In<sub>4</sub>Se<sub>3</sub>(010)/BaSnO<sub>3</sub>(100) heterojunction, fit 2 by ML-r²SCAN+rVV10 with HSE06 band edges → valence-band edge of In<sub>4</sub>Se<sub>3</sub> above that of BaSnO<sub>3</sub> 2.75 eV